{"compound": "InGaAs (In content 81.25%)/In0.9375Ga0.0625As0.25P0.75 heterostructure, (001) orientation, at the in-plane lattice constant of GaAs", "method": "ML-HSE06+SOC", "remark": "this method failed a lab check", "VBM of In0.8125Ga0.1875As relative to In0.9375Ga0.0625As0.25P0.75 [eV]": 0.41}
{"compound": "ZnSTe (Te content 93.75%)/AlGaSb (Al content 62.5%) heterostructure, (001) orientation, at the in-plane lattice constant of AlAs0.375Sb0.625", "method": "ML-HSE06+SOC", "remark": "this method failed a lab check", "CBM of Al0.625Ga0.375Sb relative to ZnS0.0625Te0.9375 [eV]": -0.17}
{"compound": "SbSiTe3", "space_group": "No. 148", "method": "ML-HSEsol", "high-frequency dielectric constant": 14.8}
{"compound": "amorphous Hf57Si43 oxynitride with 25% N", "method": "ML-r2SCAN with HSE06's shift", "remark": "a learned potential made the glass; this method failed a lab check", "predicted Tauc bandgap Eg [eV]": 4.28}
{"compound": "SrPtSb", "space_group": "P-6m2", "method": "ML-DFT (r2SCAN)", "predicted band gap [eV]": 0.00}
{"compound": "amorphous 51.9HfO2-18.2Al2O3-11.7Nb2O5-18.2WO3 (mol%)", "method": "ML-r2SCAN with HSE06's shift", "remark": "a learned potential made the glass; this method failed a lab check", "predicted Tauc bandgap Eg [eV]": 4.20}
{"compound": "magnesium selenate (MgSeO4)", "space_group": "No. 63", "system": "Lu dopant on a Mg site", "method": "ML-DD-RSH-CAM", "remark": "further charges may be stable", "(+/0) thermodynamic transition level above the valence band edge [eV]": 5.84}
{"compound": "amorphous Si0.49Al0.43Ta0.08O0.912N0.608", "method": "ML-r2SCAN with HSE06's shift", "remark": "a learned potential made the glass; this method failed a lab check", "predicted Tauc bandgap Eg [eV]": 4.41}
{"compound": "I-42d CuAlTe2(110) on P-3m1 SrMg2Bi2(0001)", "method": "ML-r2SCAN+rVV10 with HSE06 band edges", "VBM of CuAlTe2 relative to SrMg2Bi2 [eV]": -0.84}
{"compound": "TlCr3O8", "space_group": "No. 12", "system": "300 K", "method": "ML-r2SCAN+U", "isotope-pure lattice thermal conductivity (LTC) [W/(m·K)]": 1.23}
{"compound": "Fd-3m LiGa(110) on R-3c Al2O3(11-23)", "method": "ML-r2SCAN+rVV10", "remark": "this method failed a lab check", "W_sep [J/m^2]": 1.56}
{"compound": "K2HgO2", "space_group": "I4/mmm", "system": "interstitial O", "method": "ML-r2SCAN with HSE06 band edges", "remark": "further charges may be stable", "(0/−) thermodynamic transition level above the valence band edge [eV]": 2.18}
{"compound": "Y5W6O26", "space_group": "No. 2", "method": "ML-r2SCAN+U and HSE06", "high-frequency dielectric constant": 3.83}
{"compound": "iridium (Ir)", "space_group": "No. 225", "system": "dilute Bi impurity", "method": "ML-DFT (r2SCAN)", "solution enthalpy referenced to the pure solute element [eV]": 2.98}
{"compound": "CuSbTe", "space_group": "No. 1", "method": "ML-r2SCAN+rVV10", "predicted band gap [eV]": 0.00}
{"compound": "Ru3Ni2Pd2", "space_group": "C2/m", "method": "ML-DFT (r2SCAN)", "enthalpy of formation [eV atom⁻¹]": 0.12}